Q: What does ML-HSE06 give for Cl6InNaTl2 [P2_1/c, no. 14]?
A: The predicted smallest direct gap including spin–orbit coupling (SOC) is 4.36 eV.

Task: estimate the ML-r²SCAN+U result for Ba2O12V3W [R-3m, no. 166].
Answer: mean-field ordering temperature 10.7 K

Q: What does ML-r²SCAN+U give for a CrCuO12V4(40-1) slab [C2, no. 5]?
A: The predicted Eg,surf is 0.53 eV.

Q: What does ML-r²SCAN give for F12Ga3RbTl2 [R-3m, no. 166]?
A: The electron mass parallel to the c-axis is 1.48 m₀.

Q: What does ML-r²SCAN give for PdRh4Y5 [P4/mmm, no. 123]?
A: The C13 is 90 GPa.

Q: What does ML-r²SCAN give for Gd2Ti2Al2PdAu [P2]?
A: The DOS at the Fermi level (SOC included) is 0.564 per eV per atom.

Task: estimate the ML-r²SCAN result for Cl4OPaRb [C2/m, no. 12].
Answer: r2SCAN Eg w/o SOC 3.07 eV

Q: What does ML-r²SCAN+U give for Li2PuMo2O10 [P-1]?
A: The magnetic energy difference ΔE = E_other − EFM (lowest-energy other order) is 0 meV per magnetic atom.

Task: estimate the ML-r²SCAN result for AcMnZn2 [R-3m].
Answer: R at λ = 650 nm 60.7 %

Task: estimate the ML-r²SCAN result for Al4Au4Hf3 [Immm, no. 71].
Answer: interband part of Im ε(ω) at a photon energy of 5 eV 9.4

Task: estimate the ML-r²SCAN result for CdZnSeS [R3m].
Answer: C33 111 GPa

Task: estimate the ML-r²SCAN result for an O13V4Y2(010) slab [C222_1, no. 20].
Answer: predicted Eg,surf 2.56 eV